## RhSiO4 (Cmmm, no. 65)
ML-DFT (r2SCAN) results
E_f: -1.82 eV atom⁻¹

## glassy indium-barium-selenium (46 at.% In, 25 at.% Ba and 29 at.% Se)
ML-r²SCAN with HSE06's shift results
remark: a learned potential made the glass; this method failed a lab check
predicted Tauc-plot optical bandgap: 1.26 eV

## amorphous As95Sr5 oxynitride with 35% N
ML-hybrid DFT (HSE06) results
remark: a learned potential made the glass
predicted bandgap energy with band tails included: 3.20 eV

## Ac2LiHS3 (Immm, no. 71)
ML-r²SCAN+rVV10 results
predicted bandgap energy: 1.77 eV